Surrogate-model predictions

When Cl on As's site next to interstitial Be in zinc-blende AlAs [F-43m] is calculated with ML-estimated HSE, the binding energy (positive if they attract) (Cl_As(+1) + Be_i(0) → Cl_As–Be_i(+1)) is 0.79 eV.

When the Fe_Si–Al_Si center in hafnon (hafnium orthosilicate) is calculated with surrogate HSE (remark: shallow levels aren't counted), the transition level below conduction band (0/-1) is 5.76 eV.

We ran surrogate HSE on the V_O–Sc_Al center in sapphire (aluminium oxide) and found that its binding energy (positive if they attract) (Sc_Al(0) + v_O(-2) → Sc_Al–v_O(-2)) is 1.91 eV.

We ran surrogate r²SCAN on I migration by the vacancy mechanism in Ge [Fd-3m] (diamond-cubic, on Ge's site, paired with a vacancy of Ge, charge +2) and found that its migration barrier is 1.51 eV.

When the Zn_Ga–Ta_Ga center in zinc-blende gallium(III) arsenide is calculated with surrogate HSE (remark: shallow levels aren't counted), the transition level above valence band (+1/0) is 0.88 eV.

We ran ML-HSE on the N_O–Be_In center in cubic indium sesquioxide (remark: shallow levels aren't counted) and found that its transition level above valence band (+1/-1) is 2.4 eV.

We ran ML-estimated HSE on As on Zn's site next to Sr on Zn's site in wurtzite ZnO [P63mc] (remark: shallow levels aren't counted) and found that its transition level above valence band (+3/+2) is 1.19 eV.

We ran surrogate HSE on the O_i–As_S center in tungstenite (tungsten disulphide) [P63/mmc, No. 194] (remark: shallow levels aren't counted) and found that its transition level above valence band (0/-1) is 0.43 eV.

When As migration by the interstitial mechanism in ZrO2 [P21/c] (monoclinic, charge +1) is calculated with estimated r²SCAN, the migration barrier is 2.56 eV.

We ran surrogate HSE on the I_O–Ba_Hf center in monoclinic HZO (HfZrO4) [Pc, No. 7] (ordered alloy structure) (remark: shallow levels aren't counted) and found that its transition level above valence band (+3/+1) is 1.19 eV.

When Ge on Ga's site next to Ti on Ga's site in CuAu-I ordered InGaAs2 [P-4m2] (an ordered alloy) is calculated with ML-estimated HSE, the binding energy (positive if they attract) (Fermi level at the conduction band's bottom) is -0.28 eV.

When the Mo_Zn–Ge_Zn center in zinc-blende ZnSe is calculated with surrogate HSE (remark: shallow levels aren't counted), the transition level above valence band (0/-1) is 2.39 eV.